Estimated by a model fitted to DFT

[ML-estimated HSE06] 3C-SiC (F-43m), vacancy of C next to interstitial F: complex binding energy (positive if bound) for Fermi level at the valence band maximum = 1.66 eV
[estimated HSE06] rutile GeO2 (P42/mnm), Cd on Ge's site next to Mg on Ge's site (remark: shallow levels aren't counted): (0/-) defect level above the top of the valence band = 0.99 eV
[ML-estimated HSE06] monoclinic ZnGaInO₄ (P2/m, #10), complex formed by substitutional Ba on the Ga site and Be at an interstitial site (Ba_Ga–Beᵢ), an ordered alloy: complex binding energy (positive if bound) for (Ba_Ga–Beᵢ)²⁺ from Ba_Ga⁰ + Beᵢ²⁺ = 0.46 eV
[ML-HSE06] GaP, complex formed by substitutional Nb on the Ga site and substitutional Si on the Ga site (NbGa–SiGa): complex binding energy (positive if bound) for (Nb_Ga–Si_Ga)⁰ from Nb_Ga⁻ + Si_Ga⁺ = 0.43 eV
[estimated HSE06] h-BN (P63/mmc), C on B's site next to Y on B's site: complex binding energy (positive if bound) for (C_B–Y_B)⁻ from C_B⁰ + Y_B⁻ = 1.29 eV
[estimated HSE06] Ge, complex formed by a Cl substitutional and F at an interstitial site (Cl_Ge–Fᵢ) (remark: shallow levels aren't counted): (2+/0) defect level above the top of the valence band = 0.53 eV
[estimated HSE06] orthorhombic Si₂N₂O (Cmc2₁, #36), complex formed by substitutional Li on the Si site and Na at an interstitial site (Li_Si–Naᵢ) (remark: shallow levels aren't counted): (+/0) defect level below the bottom of the conduction band = 6.15 eV
[estimated HSE06] bixbyite In₂O₃ (Ia-3, #206), complex formed by substitutional As on the In site and substitutional Ge on the In site (AsIn–GeIn) (remark: shallow levels aren't counted): (3+/+) defect level above the top of the valence band = 2.03 eV
[ML-estimated r2SCAN] ZnTe, La hopping between interstitial positions, q=+3: migration barrier = 1.25 eV
[ML-predicted HSE06] Si, complex formed by a single vacancy and Co at an interstitial site (V_Si–Coᵢ): complex binding energy (positive if bound) for neutral pair from neutral constituents = 2.11 eV
[ML-HSE06] rhombohedral AlLaO₃, Si hopping between interstitial positions, q=0: migration barrier = 1.33 eV
[ML-HSE06] ferroelectric orthorhombic HfO₂, complex formed by substitutional Ta on the Hf site and Na at an interstitial site (Ta_Hf–Naᵢ) (remark: shallow levels aren't counted): (2-/3-) defect level above the top of the valence band = 5.24 eV
[ML-HSE06] HfSiO4 (I41/amd), Fe on Hf's site next to a vacancy of Hf: complex binding energy (positive if bound) for (Fe_Hf–V_Hf)²⁻ from Fe_Hf⁻ + V_Hf⁻ = 0.52 eV
[ML-r2SCAN] Rh, vacancy-assisted diffusion of substitutional N on Rh sites: migration barrier = 1.26 eV
[ML-estimated HSE06] zinc-blende GaAs (F-43m), Al on Ga's site next to interstitial F: complex binding energy (positive if bound) for (Al_Ga–Fᵢ)⁻ from Al_Ga⁰ + Fᵢ⁻ = 0.23 eV
[ML-estimated HSE06] monoclinic ZrO₂, vacancy-assisted diffusion of substitutional C on O sites, q=-2: migration barrier = 3.09 eV